Estimated by a model fitted to DFT

formula  functional  remark  result
WN(10-12) on top of Sr2Ru3O10(10-1)  ML-estimated r2SCAN+rVV10  -  work per unit area to separate the interface into two free surfaces 4.78 J/m²
FeCo(110) on top of ferroelectric orthorhombic HfO2(110)  ML-estimated r2SCAN+rVV10  this method failed a lab check: work of separation  work per unit area to separate the interface into two free surfaces 2.11 J/m²
NiSi(111) on top of PdCu3(110)  ML-estimated r2SCAN+rVV10  -  work per unit area to separate the interface into two free surfaces 3.94 J/m²
Nb6C5(11-1) on top of Cr(100)  ML-estimated r2SCAN+rVV10  -  work per unit area to separate the interface into two free surfaces 3.57 J/m²
I-42d MgSiAs2(110) on Cmc21 Bi2GeO5(110)  ML-estimated r2SCAN+rVV10  -  work per unit area to separate the interface into two free surfaces 1.7 J/m²
Pb(111) on top of PbZrO3(011)  ML-estimated r2SCAN+rVV10  this method failed a lab check: work of separation  work per unit area to separate the interface into two free surfaces 0.54 J/m²
Ti2C(100) on top of LaSeF(10-10)  ML-estimated r2SCAN+rVV10  this method failed a lab check: work of separation  work per unit area to separate the interface into two free surfaces 1.13 J/m²
Pm-3m CsCl(100) on R-3m B6P(10-11)  ML-estimated r2SCAN+rVV10  -  work per unit area to separate the interface into two free surfaces 1.14 J/m²
RuAl(110) on top of CaCO3(10−14)  ML-estimated r2SCAN+rVV10  this method failed a lab check: a work of adhesion's change between two substrates  reversible work per unit area to separate the interface into two free surfaces 0.7 J/m²
Fm-3m Co2MnSn(100) on Im-3m Fe(100)  ML-estimated r2SCAN+rVV10  -  work per unit area to separate the interface into two free surfaces 5.03 J/m²
C2/m Ni3Sn4(001) on F-43m NiMnSb(110)  ML-estimated r2SCAN+rVV10  -  work per unit area to separate the interface into two free surfaces 2.17 J/m²
Fm-3m Cu(111) on Fd-3m ZrW2(111)  ML-estimated r2SCAN+rVV10  -  work per unit area to separate the interface into two free surfaces 4.15 J/m²